Surrogate-model predictions

## polar orthorhombic hafnia in Pca2$_1$, No. 29, vacancy-mediated N diffusion on the O sublattice, q = +1
ML-DFT (r2SCAN) results
migration barrier: 1.24 eV